formula, symmetry, case, method, remark, result
GeK₂Te₄Zn, Pc, -, ML-HSE06+D3, -, E_form -0.67 eV atom⁻¹
"amorphous InAlBaON (29.6 at.% In, 11.9 at.% Al, 2.7 at.% Ba, 37.4 at.% O and 18.4 at.% N)", -, -, ML-r²SCAN, a learned potential made the glass, ε(0) 16.2
"amorphous Ge–Si–Sb–Se (2 at.% Ge, 8 at.% Si, 17 at.% Sb and 73 at.% Se)", -, -, ML-r²SCAN+rVV10, a learned potential made the glass, formation energy per atom -0.13 eV atom⁻¹
F₂Mn₂ORa₂Te₂, I4/mmm, "interstitial Ra diffusion, ion charge: 2, path: the easiest", ML-r²SCAN on a learned potential's paths, -, migration energy ΔEm 0.69 eV
monolayer WSe2 on NiSi2(110), -, -, ML-r²SCAN+rVV10 with HSE06 band edges, this method failed a lab check, n-type Schottky barrier height 1.22 eV
As₂Au₂InLa₃, P6₃/mmc, -, ML-r²SCAN, -, bulk modulus 74 GPa
cubic SrTl(110)/SiO₂(100) (P4₁2₁2) Schottky contact, -, -, ML-r²SCAN+rVV10 with HSE06 band edges, this method failed a lab check, n-type Schottky barrier height 2.22 eV
HfS₂ (hafnium(IV) sulfide), P6₃/mmc, Sc substituting for Hf, ML-HSE, further charges may be stable, (0/−) level relative to the valence band maximum 0.08 eV
Hf2W3Mn, R-3m, (11-23) surface, ML-r²SCAN, -, E_vac − EF 4.08 eV
Ba4Nb3O12, P63mc, -, ML-HSE, -, predicted E_gap 0.00 eV
Re(0001)/1L GeSe contact, -, -, ML-r²SCAN+rVV10 with HSE06 band edges, this method failed a lab check, n-type Schottky barrier height 0.90 eV
amorphous Si92Mo8 oxynitride with 39% N, -, -, ML-r²SCAN+rVV10, a learned potential made the glass, volumetric mass density 2.89 g cm⁻³